Estimates, from a fitted model

# ML-estimated bulk modulus K [GPa]; ML-estimated volume per atom [Å³ per atom]; ML-estimated modulus of elasticity [gigapascals]; ML-estimated heat of formation [eV/atom]; ML-estimated Debye temperature [K]
cubic LaS<sub>4</sub>P<sub>12</sub> [Im-3]: 30.8 21.7 51 -0.48 313
Gd<sub>2</sub>Bi: 54 30.0 72 -0.84 181
Sn(NiO<sub>2</sub>)<sub>2</sub>: 189 10.77 190 -1.56 494
O<sub>7</sub>RuV<sub>2</sub>: 63 13.70 84 -1.97 379
Mg<sub>2</sub>K<sub>6</sub>PbSi<sub>4</sub>O<sub>15</sub>: 67 14.44 90 -2.62 412
Zr<sub>2</sub>SiP<sub>2</sub>S<sub>2</sub>O<sub>9</sub>: 77 15.51 104 -2.75 454
Rb<sub>0.2</sub>K<sub>0.8</sub>ClO<sub>4</sub>: 20.3 15.44 22.5 -0.74 253
LiZnF<sub>3</sub>: 79 10.26 97 -2.86 464